- Os₄Pt₂Sc₃ (C2/m): ML-r²SCAN, quasi-harmonic to first order direction-averaged linear expansion coefficient α_L(300 K) computed with the r2SCAN functional 7 10⁻⁶/K
- Ti₁₀Si₇ (P3̄1m): ML-r²SCAN, quasi-harmonic to first order direction-averaged linear expansion coefficient α_L(300 K) computed with the r2SCAN functional 8 10⁻⁶/K
- Rh₄PtPd₃Sn₄Sc₄ (F4̄3m): ML-r²SCAN, quasi-harmonic to first order direction-averaged linear expansion coefficient α_L(300 K) computed with the r2SCAN functional 13 10⁻⁶/K
- Pr4CoAg (Pmc21): ML-r²SCAN, quasi-harmonic to first order direction-averaged linear expansion coefficient α_L(300 K) computed with the r2SCAN functional 12 10⁻⁶/K
- NaSi₃P₃ (Pmc2₁): ML-r²SCAN, quasi-harmonic to first order direction-averaged linear expansion coefficient α_L(300 K) computed with the r2SCAN functional 13 10⁻⁶/K
- Ru₂Sr₂O₇ (Fd3̄m): ML-DFT-r2SCAN orientation-averaged linear expansion coefficient α(300 K) 8 10⁻⁶/K
- Sn₄BeMg₃As₈ (P1̄): ML-r²SCAN, quasi-harmonic to first order direction-averaged linear expansion coefficient α_L(300 K) computed with the r2SCAN functional 6 10⁻⁶/K
- MgCa₈Ba₆As₁₀P₄ (Cmc2₁): ML-r²SCAN, quasi-harmonic to first order direction-averaged linear expansion coefficient α_L(300 K) computed with the r2SCAN functional 14 10⁻⁶/K
- Nb₃RbO₈ (P2₁/c): ML-r²SCAN, quasi-harmonic to first order direction-averaged linear expansion coefficient α_L(300 K) computed with the r2SCAN functional 9 10⁻⁶/K
- Zn₂ZrHfSiO₈ (C2/c): ML-r²SCAN, quasi-harmonic to first order direction-averaged linear expansion coefficient α_L(300 K) computed with the r2SCAN functional 4 10⁻⁶/K
- Ru₃LaC₂ (P6/mmm): ML-DFT-r2SCAN orientation-averaged linear expansion coefficient α(300 K) 8 10⁻⁶/K
- GaVRhC (P6₃mc): ML-r²SCAN, quasi-harmonic to first order direction-averaged linear expansion coefficient α_L(300 K) computed with the r2SCAN functional 8 10⁻⁶/K